compound & functional & remark & formation energy relative to the pure elements [eV per atom] \\
\hline
non-crystalline La53Y47 & ML-r²SCAN & a learned potential made the glass & 0.05 \\
amorphous Cu48Ti21B23Nb8 & ML-r²SCAN & a learned potential made the glass & -0.12 \\
non-crystalline Ta81Mo19 & ML-r²SCAN & a learned potential made the glass & 0.18 \\
Ta2O5-ZrO2 glass (molar ratio 48.1:51.9) & ML-r2SCAN+rVV10 & a learned potential made the glass & -3.23 \\